Output of a DFT surrogate for known or invented materials (not first-principles results)

When SmGaO4 (space group I4122) is calculated with ML-r²SCAN+U and HSE06, the static εr is 11.